Machine-learning estimates, not calculations

formula & case & functional & remark & result \\
\hline
monoclinic HfO2 & substitutional Y on the Hf site adjacent to K in an interstitial position (Y_Hf–K_i) & estimated HSE06 & shallow levels aren't counted & ε(0/2-) − Ev 5.68 eV \\
4H-SiC & substitutional In on the C site adjacent to substitutional Ti on the C site (InC–TiC) & estimated HSE06 & shallow levels aren't counted & ε(2+/+) − Ev 0.67 eV \\